# Approximate values from a learned model for possibly hypothetical materials (not calculations)

Crystal & Symmetry & Case & Theory & Remark & Result \\
\hline
P63mc MoN(11-20) on Fd-3m MgSc2S4(110) & - & - & ML-r²SCAN+rVV10 & this method failed a lab check & W_sep 1.43 J m-2 \\
Mn4Fe3Ni & P-1 & - & ML-DFT-r2SCAN & - & ωp 2.88 eV \\
a-Zr0.7Ga0.18Al0.12O0.887N0.642 & - & - & ML-r²SCAN+rVV10 & a learned potential made the glass & density 5.30 g/cc \\
LaEu2O3 & P-3m1 & v_O×, O-rich conditions & ML-DFT-r2SCAN & - & E_form 6.77 eV \\
MgSTe (Te fraction 0.25)/In0.0625Al0.875Ga0.0625As heterojunction, (001) orientation, at the in-plane lattice constant of InP & - & - & ML-HSE06 + SOC & this method failed a lab check & conduction band discontinuity ΔEc (positive if higher in the second layer) -0.29 eV \\
Zr6Sc3GaTe4 & P2/m & - & ML-DFT-r2SCAN & - & bulk resistivity at room temperature 82 uOhm cm \\
In3O2F5 & Pnma & at T = 300 K & ML-DFT-r2SCAN & - & lattice thermal conductivity κl in the absence of isotopic disorder 2.86 W/m-K \\
Sr4SbTe2Br & P2_1 & - & ML-r²SCAN+rVV10 & - & predicted electronic band gap 1.65 eV \\
Mg(0001) contact to monolayer h-BN & - & - & ML-r²SCAN+rVV10 & - & unrelaxed W_sep 0.19 J m-2 \\
LiNbMoO6 & P-421m & (110) surface, from the bulk band edges & ML-DFT-HSE06 & - & valence band maximum below the vacuum level 8.39 eV \\
PdCl2 & R-3m & - & ML-r²SCAN+rVV10 & - & CBM effective mass 1.31 m_0 \\
Np8Re8O41 & P4_3 & - & ML-DFT-HSE06 & - & predicted electronic band gap 0.38 eV \\
amorphous 33.1B2O3–50SiO2–14P2O5–2.9BaO (mol%) & - & - & ML-r²SCAN with HSE06's shift & a learned potential made the glass; this method failed a lab check & predicted Eg (Tauc) 7.69 eV \\
Li4NaSn8TeBr3Cl16 & P1 & - & ML-HSEsol & - & predicted electronic band gap 3.19 eV \\
Cmc2_1 SrBi2Ta2O9(100) on R-3m B(10-11) & - & - & ML-r²SCAN+rVV10 & this method failed a lab check & W_sep 3.35 J m-2 \\
a-SiO2/a-HfO2 heterostructure with a ternary oxide interlayer of 50 cation% Al and 50 cation% Ra & - & - & ML-DFT-r2SCAN & a learned potential made the glass; this method failed a lab check; the HfO2 is largely crystalline & ΔVth -0.607 V \\